Surrogate-model predictions (not calculations).

We ran ML-DFT (r2SCAN) on NASICON-type NaO₁₂P₃Sn₂ in R-3, No. 148 and found that its bulk modulus is 76 GPa.
We ran ML-r²SCAN+U on Gd₄Mn₂O₁₀Pt in Cmce, No. 64 and found that its bulk modulus is 153 GPa.
We ran ML-DFT (r2SCAN) on Hg2PdO4 in Pmc21 and found that its bulk modulus is 91 GPa.
We ran ML-DFT (r2SCAN) on BiCa₃ in I-4, No. 82 and found that its bulk modulus is 26.8 GPa.